Estimated by a model fitted to DFT

Crystal; Method; Ideal work of separation [J/m²]
Pm-3m TiIr3(111) on Fm-3m NdSb(100); estimated r2SCAN+rVV10; 2.66